Ag2SO3 (P21/c), F on O's site / ML-HSE06 (remark: further charges may be stable) / trap level Et − Ev (+/0) 1.80 eV
monoclinic Ga₂Ag₂Se₃S (C2), Si_{Ga} defect / ML-DD-RSH-CAM (remark: further charges may be stable) / trap level Et − Ev (+/0) 2.12 eV
orthorhombic GaSr₂SbN₄ (Pmn2₁), Ga_{Sr} defect / ML-HSE06 (remark: further charges may be stable) / trap level Et − Ev (+/0) 1.86 eV
RuMo2Se4 (P-1), P on Se's site / ML-HSE06 (remark: further charges may be stable) / trap level Et − Ev (+/0) 0.07 eV
monoclinic V₂Ca₂O₇ (C2/m), Ti_{Ca} defect / ML-r²SCAN with HSE06 band edges (remark: further charges may be stable) / trap level Et − Ev (+/0) 4.12 eV
rhombohedral NbTa₃Li₄O₁₂ (R3), Hᵢ defect / ML-HSE06 (remark: further charges may be stable) / trap level Et − Ev (+/0) 4.38 eV
rhombohedral GaInS₂ (R3m), F_{S} defect / ML-HSE06 (remark: further charges may be stable) / trap level Et − Ev (+/0) 1.28 eV
orthorhombic HgCu₂SiSe₄ (Pmn2₁), As_{Se} defect / ML-HSE06 (remark: further charges may be stable) / trap level Et − Ev (+/0) 0.01 eV
cubic RhPSe (P2₁3), Br_{Se} defect / ML-HSE06 (remark: further charges may be stable) / trap level Et − Ev (+/0) 1.78 eV
monoclinic TaBiO₄ (C2/c), Oᵢ defect / ML-r²SCAN with HSE06 band edges (remark: further charges may be stable) / trap level Et − Ev (+/0) 0.81 eV
orthorhombic PtOF₂ (Pca2₁), S_{O} defect / ML-r²SCAN+rVV10 with HSE06 band edges (remark: further charges may be stable) / trap level Et − Ev (+/0) 0.36 eV
Dy2O3 (P-3m1), Zr on Dy's site / ML-HSE06 (remark: further charges may be stable; 4f levels left out) / trap level Et − Ev (+/0) 4.95 eV
monoclinic Cd₃Te₂Se (Cc), Seᵢ defect / ML-DD-RSH-CAM (remark: further charges may be stable) / trap level Et − Ev (+/0) 0.41 eV
La3Y3GaFeO12 (P-1), O vacancy / ML-HSE06 (remark: further charges may be stable) / trap level Et − Ev (+/0) 3.12 eV
orthorhombic Hf₃O₃N₂ (Cmcm), C_{N} defect / ML-DD-RSH-CAM (remark: further charges may be stable) / trap level Et − Ev (+/0) 1.62 eV
scheelite ZrGeO₄, Cr_{Ge} defect / ML-r²SCAN with HSE06 band edges (remark: further charges may be stable) / trap level Et − Ev (+/0) 2.24 eV
tetragonal ZrSiO₄ (I4₁/a), P_{Si} defect / ML-r²SCAN with HSE06 band edges (remark: further charges may be stable) / trap level Et − Ev (+/0) 5.04 eV
orthorhombic Li₂GeO₃ (Cmc2₁), Li_{Ge} defect / ML-r²SCAN with HSE06 band edges (remark: further charges may be stable) / trap level Et − Ev (+/0) 0.94 eV
BeZn3S4 (P-43m), Ge on Be's site / ML-HSE06 (remark: further charges may be stable) / trap level Et − Ev (+/0) 1.96 eV
hexagonal VMg₄O₅ (P6₃/mmc), Re_{V} defect / ML-r²SCAN+rVV10 with HSE06 band edges (remark: further charges may be stable) / trap level Et − Ev (+/0) 2.32 eV
Cd2ZnTe3 (Cc), Fe on Zn's site / ML-r²SCAN+rVV10 with HSE06 band edges (remark: further charges may be stable) / trap level Et − Ev (+/0) 0.29 eV
monoclinic C₄H₄N₆S₂ (C2/c), Pr_{H} defect / ML-r²SCAN with HSE06 band edges (remark: further charges may be stable; 4f levels left out) / trap level Et − Ev (+/0) 1.78 eV
orthorhombic Pd₃Cs₂Se₄ (Fddd), Sr_{Cs} defect / ML-DD-RSH-CAM (remark: further charges may be stable) / trap level Et − Ev (+/0) 1.81 eV
hexagonal ErYO₃ (P6₃cm), V_{Er} defect / ML-HSE06 (remark: further charges may be stable; 4f levels left out) / trap level Et − Ev (+/0) 0.96 eV
triclinic ZnS₂O₇ (P-1), F_{O} defect / ML-HSE06 (remark: further charges may be stable) / trap level Et − Ev (+/0) 3.38 eV
trigonal Cu₂BaGeS₄ (P3₁21), Ge_{Cu} defect / ML-r²SCAN with HSE06 band edges (remark: further charges may be stable) / trap level Et − Ev (+/0) 1.61 eV
rhombohedral Nb₄SnBa₆O₁₈ (R-3m), Ir_{Ba} defect / ML-r²SCAN with HSE06 band edges (remark: further charges may be stable) / trap level Et − Ev (+/0) 2.12 eV
Ca4Nb2O9 (P63/m), Cl on O's site / ML-HSE06 (remark: further charges may be stable) / trap level Et − Ev (+/0) 4.12 eV
monoclinic Ge₂SiAs₃ (C2/m), S_{As} defect / ML-HSE06 (remark: further charges may be stable) / trap level Et − Ev (+/0) 1.04 eV
monoclinic Mn₂WP₁₂ (C2/c), Ge_{P} defect / ML-HSE06 (remark: further charges may be stable) / trap level Et − Ev (+/0) 0.15 eV
TlCO3 (Pnma), N on O's site / ML-r²SCAN with HSE06 band edges (remark: further charges may be stable) / trap level Et − Ev (+/0) 0.72 eV
orthorhombic Al₂Sr₅As₆ (Pbam), Hᵢ defect / ML-r²SCAN+rVV10 with HSE06 band edges (remark: further charges may be stable) / trap level Et − Ev (+/0) 0.37 eV